Approximate values: calculated results with some random noise added.

System: In_Ge or In_Si at the Si₀.₅Ge₀.₅/Ge(001) heterointerface (1.55×10¹⁴ per cm²) (remark: the alloy is an ordered stand-in); functional: approximate HSE; dopant segregation energy (interface minus Ge bulk): 0.0 eV.
Note that the approximate HSE ε(-1/+1) − E_v for interstitial hydrogen in tetragonal tin(II) oxide (remark: at or just beyond a band edge in HSE06) is about 0.92 eV.
Here the ΔE relative to the closest pair (lowest found, q = +1, d = 4.56 Å) for silicon incorporated on the zinc sublattice complexed with sodium incorporated on the zinc sublattice in wurtzite zinc monoxide (#186) is given by approximate r²SCAN as about 0.64 eV.
This section concerns P_Ge at the a-Ti₀.₅₀(Si,Ge)0.50/Si₀.₅Ge₀.₅ contact (plane 2, site 1, 2 Ge + 2 Si neighbours, sample 2), whose change in electron barrier height (ΔΦ_B,n) in approximate HSE06 + spin-orbit coupling is 0.0 eV.
Within the approximate PBE0 approximation, the ε(+1/+2) − E_v for an oxygen-site vacancy complexed with fluorine incorporated on the oxygen sublattice in rock-salt magnesium monoxide takes the value 3.4 eV.
Applied to Sn for Si in the film (site 15, with 7 Ti and 1 Si as neighbours) at a contact of amorphous Ti0.62Si0.38 on Si, sample 1, approximate r²SCAN (VASP, relaxed, spin orbit: False) gives the change in electron barrier height (ΔΦ_B,n) as 0.0 eV.
Entry for the 2D heterostructure MoSeTe/WSTe: approximate r²SCAN+rVV10 with HSE06 band edges conduction band offset (MoSeTe relative to WSTe) = -0.7 eV.
